bilayer HfReS6 by ML-r2SCAN+rVV10 (remark: this method failed a lab check) → work of separation W_sep 0.32 J/m²
Zr0.6Y0.4O1.8/Ge7Sn insulator-semiconductor interface by ML-r2SCAN with hybrid band edges (remark: a learned potential made the glass; this method failed a lab check) → conduction-edge offset (Zr0.6Y0.4O1.8 relative to Ge7Sn) 2.8 eV
Ag3In/H-terminated diamond(110) interface by ML-r²SCAN → γ_int -0.3 J/m²
FePa5Se4 (space group C2/m) by ML-r²SCAN → enthalpy of formation -1.1 eV per atom
P63/mmc VP(10-10) on Fm-3m Cu(100) by ML-r2SCAN+rVV10 (remark: this method failed a lab check) → W_sep 2.6 J/m²
GaAl3Sb4 (space group No. 215), Zn substitutional on Ga by ML-r2SCAN+rVV10 with HSE06 band edges (remark: further charges may be stable) → (0/-1) CTL above the VBM 0.0 eV
film of cubic NaCl(100) on rhombohedral CaCN2(11-20) by ML-r2SCAN+rVV10 (remark: this method failed a lab check) → W_sep 0.4 J/m²
Er(OLi)2F (space group P2/m), (101) surface, from the bulk band edges by ML-r2SCAN+rVV10 (remark: 4f levels left out) → ionization potential 5.7 eV
Li(110) on NaTaO3(120) (orthorhombic perovskite structure) by ML-r2SCAN+rVV10 with HSE06 band edges → Schottky barrier Φn -0.3 eV
MgSn2O6 (space group No. 136), (110) surface, from the bulk band edges by ML-r²SCAN → ionization potential 7.5 eV
RhPdPtB (space group P4mm) by ML-r²SCAN → Drude plasma energy ħΩ_p 6.1 eV
film of cubic MgTe2(100) on tetragonal BaTiO3(100) by ML-r2SCAN+rVV10 (remark: this method failed a lab check) → W_sep 0.5 J/m²
BaHCl3 (space group No. 11) by ML-HSE06 → clamped-ion dielectric permittivity ε(∞) 2.8
Y3Au2/ZnO(0001) interface by ML-r2SCAN with HSE06 band edges (remark: this method failed a lab check) → Schottky barrier Φn -0.3 eV
Ti4MgIn2Ga (space group No. 47), (120) surface by ML-r²SCAN → specific surface energy 1.5 J/m²
BaNi3V2O8(OH)2 (space group No. 166) by ML-r2SCAN+U → hole effective mass mp* 4 mₑ